{"formula": "AlAs0.375P0.375Sb0.25/In0.5625Al0.4375As on GaSb(001)", "xc": "ML-HSE06 + SOC", "remark": "this method failed a lab check", "valence band offset (AlAs₀.₃₇₅P₀.₃₇₅Sb₀.₂₅ relative to In₀.₅₆₂₅Al₀.₄₃₇₅As) [eV]": 0.1}
{"formula": "I4/mmm Li2CN2(101) on I4/mmm Mn2Au(110)", "xc": "ML-r2SCAN+rVV10", "remark": "this method failed a lab check", "work of separation W_sep [J m-2]": 0.8}